A fitted model's guesses for known or invented materials (not first-principles results).

We ran ML-r2SCAN on Ca-doped Mo at 900 K and found that its free energy of segregation to grain boundaries is -1.43 eV.
We ran ML-r2SCAN+rVV10 on the TaOCl$_2$ bilayer (remark: this method failed a lab check) and found that its work of separation is 0.227 J/m².